Rough figures, taken from calculations and perturbed at random

Crystal; Symmetry; Case; Method; Remark; Result
o-HfO2; Pca21; nearest-neighbor pair of an yttrium atom occupying a hafnium site and substitutional nitrogen on the oxygen sublattice; approximate HSE06; -; thermodynamic +2/+1 level above the valence band 1.88 eV
2H-MoS2; P63/mmc; Cl at a site normally held by S adjacent to the Ta-on-Mo substitution; approximate HSE06; -; binding energy (positive if they attract) (Cl_S(+1) + Ta_Mo(-1) → Cl_S–Ta_Mo(0)) 0.36 eV
monoclinic Ga2O3; -; nearest-neighbor pair of a H interstitial and Zn replacing a Ga atom; approximate HSE06; -; binding energy (positive if they attract) (Fermi level at mid-gap) 1.1 eV
wurtzite ZnO; -; substitutional Sn on the Zn site paired with Sn substituting for Zn at nearest-neighbour distance; approximate HSE06; Sn_Zn–Sn_Zn(+4) may not be converged; binding energy (positive if they attract) (Fermi level at mid-gap) -1.73 eV
α-quartz SiO2; -; S_O-V_O complex; approximate HSE06; "S_O–v_O(-2) has rearranged away from the named sites; the host may rearrange around S_O–v_O(-2)"; binding energy for E_F pinned at the conduction band's bottom 0.69 eV
InGaZnO4; P2/m; F replacing an O atom next to Sn on the In site, an ordered alloy; approximate HSE06; -; pair binding energy for a Fermi level at mid-gap -0.53 eV
C; Fd-3m; P replacing a C atom paired with the C vacancy; approximate HSE06; -; binding energy (positive if they attract) (P_C(+1) + v_C(-2) → P_C–v_C(-1)) 9.71 eV
Ge; Fd-3m; As on Ge moving with a neighbouring V_Ge with charge -2, diamond-cubic, unpaired electrons: 1; approximate r2SCAN; "At the lowest form or the saddle a carrier is only weakly bound, and spreads over much of the supercell; The program warned of excitonic_instability at the lowest form or on the highest hop, so an electronic state may not be the lowest"; kinetic barrier to long-range diffusion (in all three dimensions) 0.87 eV
Al2O3; R-3c; Li_int carrying total charge +1, corundum; approximate r2SCAN; -; migration barrier (within the (0 0 1) plane) 2.46 eV
HfZrO4; Pc; vacancy of Hf next to a vacancy of O, an ordered alloy; approximate HSE06; v_Hf–v_O(-4) may not be converged; (-3/-4) level measured from the valence band maximum 5.97 eV
Si-I; -; C_Si-Zn_Si complex; approximate HSE06; -; energy lowering upon pairing, C_Si(0) + Zn_Si(-2) → C_Si–Zn_Si(-2) 0.75 eV
4H-SiC; -; Cl in place of one C atom next to a C vacancy; approximate HSE06; -; association energy for Cl_C(+3) + v_C(0) → Cl_C–v_C(+3) 1.47 eV
quartz-type GeO2; -; P on Ge's site next to interstitial H; approximate HSE06; the host may rearrange around P_Ge–H_i(0); binding energy, neutral complex from neutral partners 2.14 eV
zinc-blende CdTe; F-43m; In on Cd's site next to a vacancy of Te; approximate HSE06; -; neutral-state association energy 0.57 eV
zinc-blende GaAs; F-43m; 1NN complex of the Ga_As substitutional defect with the Se-on-As substitution; approximate HSE06; -; equilibrium binding energy at the valence band's top 0.01 eV
wurtzite AlN; -; interstitially diffusing W carrying total charge +2, unpaired electrons: 2; approximate r2SCAN; -; activation energy for migration (within the (0 0 1) plane) 1.73 eV